Estimates from a network trained on simulations (not calculations)

* AlAs–CdSSe (43.75% Se) heterointerface (substrate: GaAs(001)): ML-HSE06 + SOC (remark: this method failed a lab check) valence band lineup (AlAs measured from CdS₀.₅₆₂₅Se₀.₄₃₇₅) 0.56 eV
* GaAsSb (81.25% Sb)–InAlAs (25% In) heterointerface (substrate: In₀.₇₅Al₀.₂₅As(001)): ML-HSE06 + SOC (remark: this method failed a lab check) valence band lineup (GaAs₀.₁₈₇₅Sb₀.₈₁₂₅ measured from In₀.₂₅Al₀.₇₅As) 0.84 eV
* In₀.₂₅Ga₀.₇₅As₀.₁₂₅Sb₀.₈₇₅–In₀.₆₈₇₅Ga₀.₃₁₂₅As₀.₅₆₂₅Sb₀.₄₃₇₅ heterointerface (substrate: GaSb(001)): ML-HSE06 + SOC (remark: this method failed a lab check) valence band lineup (In₀.₂₅Ga₀.₇₅As₀.₁₂₅Sb₀.₈₇₅ measured from In₀.₆₈₇₅Ga₀.₃₁₂₅As₀.₅₆₂₅Sb₀.₄₃₇₅) 0.23 eV
* In0.5Al0.1875Ga0.3125As/In0.3125Al0.6875As0.875P0.125 on InP(001): ML-HSE06 + SOC (remark: this method failed a lab check) valence band lineup (In₀.₅Al₀.₁₈₇₅Ga₀.₃₁₂₅As measured from In₀.₃₁₂₅Al₀.₆₈₇₅As₀.₈₇₅P₀.₁₂₅) 0.21 eV
* GaAs0.375Sb0.625/GaAs on InP(110): ML-HSE06 + SOC (remark: this method failed a lab check) valence band lineup (GaAs₀.₃₇₅Sb₀.₆₂₅ measured from GaAs) 0.40 eV
* InGaP (37.5% In)–Si₀.₁₂₅Ge₀.₈₄₃₇₅Sn₀.₀₃₁₂₅ heterointerface (substrate: Si(110)): ML-HSE06 + SOC (remark: this method failed a lab check) valence band lineup (In₀.₃₇₅Ga₀.₆₂₅P measured from Si₀.₁₂₅Ge₀.₈₄₃₇₅Sn₀.₀₃₁₂₅) -0.97 eV
* In₀.₁₂₅Al₀.₁₂₅Ga₀.₇₅As–AlAsSb (18.75% Sb) heterointerface (substrate: AlP₀.₈₁₂₅Sb₀.₁₈₇₅(001)): ML-HSE06 + SOC (remark: this method failed a lab check) valence band lineup (In₀.₁₂₅Al₀.₁₂₅Ga₀.₇₅As measured from AlAs₀.₈₁₂₅Sb₀.₁₈₇₅) 0.17 eV
* GaPSb (62.5% Sb)–In₀.₁₂₅Al₀.₈₇₅As₀.₆₂₅Sb₀.₃₇₅ heterointerface (substrate: AlP(001)): ML-HSE06 + SOC (remark: this method failed a lab check) valence band lineup (GaP₀.₃₇₅Sb₀.₆₂₅ measured from In₀.₁₂₅Al₀.₈₇₅As₀.₆₂₅Sb₀.₃₇₅) 0.50 eV